formula	symmetry	system	theory	remark	result
tetragonal Zr2Nb3In	P4/mmm	-	ML-r²SCAN	-	bulk modulus 126 GPa
La0.66Ta0.34O1.84 glass	-	-	ML-r²SCAN	a learned potential made the glass	static dielectric constant 22.9
tetragonal Si2TeSe2	P422	-	ML-r2SCAN+rVV10	-	hole mass 1.67 m_e
Tl3LuAlF15	C2221	-	ML-r²SCAN	-	shear modulus 30.1 GPa
tetragonal Hg2AuAlTe4	I-42m	-	ML-r²SCAN	-	electronic permittivity 12.4
Hf0.76Ta0.19Al0.05O2.07 glass	-	-	ML-r2SCAN with HSE06's shift	a learned potential made the glass; this method failed a lab check	predicted Tauc gap 5.02 eV
Ca3CuSn3	C2/m	-	ML-r²SCAN	-	plasma frequency 2.61 eV
triclinic Cs3Nb2VO6F6	P1	-	ML-r²SCAN	-	formation energy -3.07 eV per atom
rhombohedral RbSbF6	R-3	-	ML-HSE	-	electronic permittivity 1.96
hexagonal Ti(0001)/rhombohedral B(10-11) junction	-	-	ML-r2SCAN+rVV10	this method failed a lab check	work of separation 5.22 J/m²
triclinic GeRuO4	P-1	-	ML-PBE0	-	electronic permittivity 6.45
rhombohedral CaNi5Cu7	R3m	-	ML-r²SCAN	-	phonon-limited resistivity at 300 K 10.5 μΩ cm
KRbZnSiTe4	I222	(001) surface	ML-r²SCAN	-	surface energy 0.21 J/m²
tetragonal CuAl2(101)/ferroelectric orthorhombic ZrO2(110) junction	-	-	ML-r2SCAN+rVV10	this method failed a lab check	work of separation 1.63 J/m²
CrB-type TaB(111)/zinc-blende AlSb(110) junction	-	-	ML-r2SCAN+rVV10	this method failed a lab check	work of separation 2.00 J/m²
orthorhombic Cd3V2O8	Cmce	Cd vacancy migration, ion charge: 2, path: the easiest	ML-HSE06 on a learned potential's paths	-	migration barrier 0.92 eV